Machine-learning estimates, not calculations

ML-predicted HSE06 run on α-Al2O3 (space group R-3c), Si on O's site next to interstitial Co finished: binding energy of the complex (neutral pair from neutral constituents, positive if bound) = 4.46 eV
surrogate HSE06 run on zinc blende gallium arsenide, B_{Ga}–Be_{Ga} center finished: binding energy of the complex (E_F at the CBM, positive if bound) = -0.07 eV
surrogate HSE06 run on hexagonal gallium nitride, Zr_{Ga}–C_{i} center finished: binding energy of the complex ((Zr_{Ga}–C_{i})^{•••} from Zr_{Ga}^{•} + C_{i}^{••}, positive if bound) = -0.77 eV
ML-predicted HSE06 run on diamond-cubic germanium (space group Fd-3m), B_{Ge}–N_{i} center finished: binding energy of the complex ((B_{Ge}–N_{i})′ from B_{Ge}′ + N_{i}^{×}, positive if bound) = 0.65 eV
estimated HSE06 run on zircon (ZrSiO4), Ni_{Si}–V_{O} center finished: binding energy of the complex (E_F at midgap, positive if bound) = 3.43 eV
ML-estimated HSE06 run on monoclinic hafnium oxide, Se_{O}–Si_{Hf} center finished: binding energy of the complex (neutral pair from neutral constituents, positive if bound) = 1.87 eV
surrogate HSE06 run on ordered Hf0.5Zr0.5O2 (space group Pc), Hf_{O}–Sr_{Hf} center, alloy with ordered site occupancy finished: binding energy of the complex ((Hf_{O}–Sr_{Hf})^{••••} from Hf_{O}^{••••••} + Sr_{Hf}′′, positive if bound) = 2.9 eV
ML-HSE06 run on c-silicon, Cu_{i}–Li_{i} center finished: binding energy of the complex (E_F at the VBM, positive if bound) = -0.23 eV
estimated HSE06 run on ZB indium phosphide, N_{P}–V_{P} center finished: binding energy of the complex (E_F at the CBM, positive if bound) = 0.16 eV
ML-estimated HSE06 run on wurtzite aluminum nitride, Mn_{Al}–Mn_{i} center finished: binding energy of the complex ((Mn_{Al}–Mn_{i})′′ from Mn_{Al}′ + Mn_{i}′, positive if bound) = 0.87 eV
ML-predicted HSE06 run on rutile tin dioxide (space group P4_2/mnm), Ca_{Sn}–Ga_{Sn} center finished: binding energy of the complex ((Ca_{Sn}–Ga_{Sn})^{•} from Ca_{Sn}^{×} + Ga_{Sn}^{•}, positive if bound) = 1.22 eV
estimated HSE06 run on monoclinic ZrO2 (space group P21/c), Te on O's site next to interstitial F finished: binding energy of the complex ((Te_{O}–F_{i})^{••••••} from Te_{O}^{••••••} + F_{i}^{×}, positive if bound) = 1.55 eV